Learned estimates of DFT results for known or invented materials (not simulated directly):

formula & space group & system & method & isotopically pure average lattice thermal conductivity at 300 K (r2SCAN, BTE) [W/m-K] \\
\hline
Na$_4$MnGe$_2$Se$_6$ & C2 & temperature: 300 & ML-DFT-r2SCAN & 0.68 \\